Learned estimates of DFT results for real and hypothetical materials.

Er2V12Ga12CoNi in P31m by ML-r²SCAN → G-modulus 78 GPa
Ga4Sb3P in No. 215, P_Ga by ML-HSE (remark: further charges may be stable) → (0/+) CTL above the VBM 0.45 eV